Estimated by a model fitted to DFT

| Compound | System | Theory | Remark | ε(+2/0) − E_v [eV] |
|---|---|---|---|---|
| α-tin(II) oxide | defect pair of Cd on the Sn site and C on the Sn site (CdSn–CSn) | ML-predicted HSE06 | shallow levels aren't counted | 0.07 |